Predictions of a model fitted to DFT for real and hypothetical materials (not first-principles results):

[ML-r²SCAN] Ca4RhAg3 (R-3m): highest plasma frequency ωp in any direction = 4.98 eV
[ML-r²SCAN] HfCo3 (P6_3/mmc): highest plasma frequency ωp in any direction = 3.53 eV
[ML-r²SCAN] Sc2TaRu3 (P4/mmm): highest plasma frequency ωp in any direction = 5.27 eV
[ML-r²SCAN] Pd7Ge2Sb (I4/mmm): highest plasma frequency ωp in any direction = 5.12 eV
[ML-r2SCAN+rVV10] Y12Sb14Pd6C2N3 (Cm): highest plasma frequency ωp in any direction = 2.86 eV
[ML-r²SCAN] Nd2Co12Ti7 (P-6): highest plasma frequency ωp in any direction = 2.08 eV
[ML-r²SCAN] Sc6Zn2Ru (Immm): highest plasma frequency ωp in any direction = 1.82 eV
[ML-r²SCAN] U3Ni7As4 (C2/m): highest plasma frequency ωp in any direction = 1.73 eV
[ML-r²SCAN] FeNiCu (P4/nmm): highest plasma frequency ωp in any direction = 6.87 eV
[ML-r²SCAN] Ca15Zr5Al9In3 (P6_3/mcm): highest plasma frequency ωp in any direction = 1.66 eV
[ML-r²SCAN] TiNi2SbP2Os (P-3m1): highest plasma frequency ωp in any direction = 3.71 eV
[ML-r²SCAN] FeZnInGa (C2): highest plasma frequency ωp in any direction = 2.84 eV